Machine-learning estimates, not calculations

yttrium oxyfluoride (YOF) (R-3m), diffusion of Y-site La via Y vacancies, rhombohedral, -3 charge state by surrogate DFT-HSE06 → migration barrier 3.15 eV